Learned estimates of DFT results (not simulated directly).

Task: estimate the ML model of a dielectric-dependent hybrid + spin-orbit coupling result for β-Al1.25In0.25Ga0.5O3/β-Al0.5In0.25Ga1.25O3 on β-Al1.25Ga0.75O3(001) (remark: this method failed a lab check).
Answer: hole barrier from the first layer into the second -0.28 eV

Task: estimate the ML model of a dielectric-dependent hybrid + spin-orbit coupling result for a PbSnO₃/SrGeO₃ heterostructure grown on NaSbO₃(001) (remark: this method failed a lab check).
Answer: hole barrier from the first layer into the second 0.70 eV

Q: What does an ML model of a dielectric-dependent hybrid + spin-orbit coupling give for an Y₀.₅Bi₀.₅Sc₀.₇₅Lu₀.₂₅O₃/KNbO₃ heterostructure grown on K₀.₅Ag₀.₅SbO₃(001) (remark: this method failed a lab check)?
A: The hole barrier from the first layer into the second is 1.00 eV.

Q: What does an ML model of a dielectric-dependent hybrid + spin-orbit coupling give for a LaSc₀.₇₅In₀.₂₅O₃/SrZrO₃ heterostructure grown on SrHf₀.₇₅Ti₀.₂₅O₃(001) (remark: this method failed a lab check)?
A: The hole barrier from the first layer into the second is 0.54 eV.

Q: What does an ML model of a dielectric-dependent hybrid + spin-orbit coupling give for β-AlIn0.5Ga0.5O3/β-AlGaO3 on β-Al0.5In0.25Ga1.25O3(001) (remark: this method failed a lab check)?
A: The hole barrier from the first layer into the second is 0.14 eV.

Task: estimate the ML model of a dielectric-dependent hybrid + spin-orbit coupling result for a NaSbO₃/La₀.₅Y₀.₅ScO₃ heterostructure grown on SrTiO₃(001) (remark: this method failed a lab check).
Answer: hole barrier from the first layer into the second -0.91 eV

Q: What does an ML model of a dielectric-dependent hybrid + spin-orbit coupling give for a BaTiO₃/LaScO₃ heterostructure grown on BaZr₀.₂₅Ge₀.₇₅O₃(001) (remark: this method failed a lab check)?
A: The hole barrier from the first layer into the second is 0.25 eV.

Task: estimate the ML model of a dielectric-dependent hybrid + spin-orbit coupling result for a PbTi₀.₂₅Ge₀.₇₅O₃/Sr₀.₅Pb₀.₅Hf₀.₅Ti₀.₅O₃ heterostructure grown on SrTiO₃(001) (remark: this method failed a lab check).
Answer: hole barrier from the first layer into the second -0.11 eV